Estimates, from a fitted model

For each compound: ML-estimated lattice thermal conductivity κ_L [W/(m K)]; ML-estimated melting point [K]
CeCo11Hf, 5.5 1561
GdMnSb2, 2.4 1479
Cr(CuSe)3, 1.5 1132
cubic Fe0.92Ru0.08 (Im-3m, cubic), 30 1673
CrAs0.44P0.56, 11 1540
BaNi2Sb2, 2.4 1369
CeZn3As3, 2.6 1417
In4As3P, 21 1182